Estimates from a network trained on simulations for known or invented materials:

ML-r2SCAN run on intermetallic Ag3Pd4 (space group Immm) finished: shear modulus μ = 43.4 GPa